Machine-learning estimates, not calculations

estimated HSE06 gives a complex of an arsenic substitutional on hafnium and a lanthanum substitutional on hafnium (As_Hf–La_Hf) in monoclinic hafnium oxide a complex binding energy (neutral defects, isolated defects minus complex) of 3.53 eV.